Approximate values from a learned model for materials that may not exist:

Calculations on amorphous C74B14N12 at 2.812 g/cm³ with ML-r²SCAN+rVV10 (remark: a learned potential made the glass) yield an E-modulus of 487 GPa.
With ML-r2SCAN, we obtain for rhombohedral AlPd₃ (R3̄m) a plasma energy of 4.9 eV.
Calculations on amorphous Sb66Ga16Sn10Ba8 oxide with ML-r²SCAN+rVV10 (remark: a learned potential made the glass) yield an E-modulus of 84 GPa.
Calculations on Ba2SrMg6O9 (Pm) with ML-r2SCAN yield a high-frequency dielectric constant of 3.3.
Calculations on tetragonal Sr₄Cd₃Na (I4/mmm) with ML-r2SCAN yield a bulk resistivity at room temperature of 29 μΩ·cm.
Calculations on cubic CaBi₂O₄ (Fd3̄m) with ML-r2SCAN (remark: without LO-TO splitting) yield a highest optical phonon frequency at Γ of 539 cm⁻¹.
Calculations on the (0001) surface of RbTa6N2 (P-3m1) with ML-RPBE yield a ΔE_O (RPBE) of 0.2 eV.
With ML-r²SCAN+rVV10, we obtain for tetragonal Rb₂PtCl₄(100) surface (P4/mmm) (from the bulk band edges) a VBM depth below vacuum of 4.3 eV.
With ML-HSE06 + SOC, we obtain for an In₀.₁₈₇₅Ga₀.₈₁₂₅As₀.₃₇₅Sb₀.₆₂₅/AlSb heterostructure grown on GaSb(001) (remark: this method failed a lab check) a ΔEc (AlSb relative to In₀.₁₈₇₅Ga₀.₈₁₂₅As₀.₃₇₅Sb₀.₆₂₅) of 0.9 eV.
Calculations on triclinic Mg₇In₃₂IrSe₂₄ (P1) with ML-r²SCAN+rVV10 yield a predicted band gap Eg of 0.0 eV.
Calculations on the V_{Sn}[0] defect in tetragonal SnTiO₄ (I4₁/a) (under tin-rich conditions) with ML-r2SCAN yield a defect formation enthalpy ΔHf of 10.4 eV.
With ML-HSE06, we obtain for monoclinic NaAsSeS (Pm) a high-frequency dielectric constant of 9.